formula	space group	theory	remark	result
Sr₂Sm₂Te₅	P3̄m1	ML-r²SCAN	-	bulk modulus K 22.6 GPa
Nb₂CrIr₉	P4/mmm	ML-r²SCAN	-	ħω_p 5.05 eV
interface of Zn₀.₀₆₂₅Mg₀.₉₃₇₅S₀.₇₅Se₀.₂₅ with Ge, strained to In₀.₁₂₅Al₀.₈₇₅As (001)	-	ML-HSE06 + SOC	this method failed a lab check	CBM of Ge relative to Zn₀.₀₆₂₅Mg₀.₉₃₇₅S₀.₇₅Se₀.₂₅ -0.48 eV
C₁₂H₂₄Bi₂F₈Na₅NdO₂₁	R32	ML-r²SCAN+rVV10	-	formation energy from the elements -1.35 eV atom⁻¹